The following values are all machine-learning estimates of the named functional's results, rather than calculations or measurements. Some random noise has been added.

Result for carbon occupying one Si site at the SiGe(110) face beneath a layer of Au (fcc) (remark: an idealized interface), ML-r²SCAN level, interface segregation energy (lowest-energy interface site minus semiconductor bulk site): 0.42 eV.
If ML-r²SCAN is used for a substitutional zinc atom at the interface of Cu on Si(111) (remark: an idealized interface), the resulting interfacial segregation energy (energy at the preferred interface site, taking the semiconductor interior as zero) is -2.0 eV.
Question: For the Znᵢ–Li_Si center in zinc blende Si₀.₅Ge₀.₅ (F4̄3m, alloy in an ordered configuration), what is the complex binding energy (positive = bound) for neutral pair from neutral constituents in ML-HSE06? Answer: about 4.06 eV.
In this work, the interstitial detachment energy (cost of moving the added interstitial far from the cluster, all species neutral) for the defect in Si-I made by adding the hafnium interstitial to the vacancy-centred C2V cluster at the ML-HSE06 level is 5.42 eV.
The ML-r²SCAN result for the minimum segregation energy (interface minus semiconductor interior, at the most favourable site) of substitutional selenium on the Ge site at the interface of WSi₂ on Ge(110) (remark: an idealized interface) is -2.3 eV.
Based on ML-HSE06, the E$_{bind}$ for neutral pair from neutral constituents (positive means attraction) for a Br–As defect pair (Br$_{\mathrm{O}}$–As$_{\mathrm{Ti}}$) in rutile TiO$_{2}$ (P4$_{2}$/mnm, no. 136) is estimated at 0.33 eV.
If ML-r²SCAN is used for the scandium interstitial at the interface between K and Si(001) (remark: an idealized interface), the resulting best-site segregation energy (interface minus semiconductor interior) is about -0.9 eV.
We report the ML-r²SCAN solute segregation energy (energy with the dopant at its preferred interface site less that with it in the semiconductor) for an interface between a-Tb₂O₃ and Si(001) containing interstitial niobium (remark: an idealized interface; a learned potential made the glass) as -5.6 eV.
The ML-HSE06 binding energy (positive if they attract) (between neutral defects) for Ni on Zr's site next to W on Si's site in ZrSiO4 (I41/amd) is 2.8 eV.
The ML-HSE06 value of the neutral-interstitial binding energy for Ge (germanium) containing vanadium at an interstitial site attached to a monovacancy with two Ga substituted in its first shell is 2.53 eV.
With the ML-HSE06 functional, the E$_{bind}$ (neutral pair from neutral constituents, positive means attraction) for a complex of F on the C site and Se on the C site (F$_\text{C}$–Se$_\text{C}$) in 4H-SiC works out to 1.3 eV.
Q: What is the ML-HSE06 binding energy (positive if they attract) (between neutral defects) for Fe in an interstitial position neighboring Ni in an interstitial position in diamond cubic Si (Fd3̄m)? A: about 1.2 eV.
Evaluating the complex binding energy for neutral pair from neutral constituents (> 0 is attractive) for the Pt-Zn pair ($\mathrm{Pt_{Zr}}$–$\mathrm{Zn_{i}}$) in ZrSiO$_4$ (I4$_1$/amd) with ML-HSE06 gives 6.4 eV.
If you need the relaxed interfacial work of separation for a layer of Pt(111) on a substrate of Al₂SiO₅(101) with 2/3 ML of fluorine sandwiched between them (remark: this method failed a lab check: a work of adhesion's change between two substrates), ML-r2SCAN+rVV10 gives 1.5 J m⁻².
Going by ML-HSE06, the pairing energy (neutral pair from neutral constituents, positive if bound) for the Zr_i-Co_Hf associate in zircon-type hafnium silicate should be 11.36 eV.
For reference, the ML-HSE06 pair binding energy for neutral defects (isolated defects minus complex) for the C(Sn)–B(i) complex in α-tin(II) oxide is 2.53 eV.
For Bi(0001) on MoN-terminated MoN(112̄0) with 9.0 atoms of chlorine per square nanometre between them (remark: this method has passed no lab check, and failed one on pairs that react), ML-r2SCAN+rVV10 gives the impurity-modified work of separation as 0.8 J m⁻².
Property: segregation energy per atom (most stable interface position minus a position inside the semiconductor); system: TiNi (relaxed from COD 9010010) on SiGe(110) with one chromium atom in an interstitial position at the interface (remark: an idealized interface); ML-r²SCAN value: about -2.7 eV.
